Estimated by a model fitted to DFT

GaO2H (100)/PbSe (111) stack by estimated r²SCAN+rVV10 => work of separation per unit area 0.26 J m⁻²
LaPd3 (111)/Ba5Nb4O15 (0001) stack by estimated r²SCAN+rVV10 (remark: this method failed a lab check: work of separation) => work of separation per unit area 1.58 J m⁻²
Pm-3m Pd3Sn(100) on Pm-3m ScPt3(111) by estimated r²SCAN+rVV10 => work of separation per unit area 3.47 J m⁻²
ZrGe2 (010)/Ti3AlN (110) stack by estimated r²SCAN+rVV10 => work of separation per unit area 3.94 J m⁻²
Sr4P2O (110)/Ca5P3O12F (11-20) stack by estimated r²SCAN+rVV10 => work of separation per unit area 0.9 J m⁻²
Zr3AlN (010)/FePd (101) stack by estimated r²SCAN+rVV10 => work of separation per unit area 4.11 J m⁻²
CaTe (100)/KCl (100) stack by estimated r²SCAN+rVV10 => work of separation per unit area 0.53 J m⁻²
CsAuCl3 (112)/DyCl3 (021) stack by estimated r²SCAN+rVV10 => work of separation per unit area 0.16 J m⁻²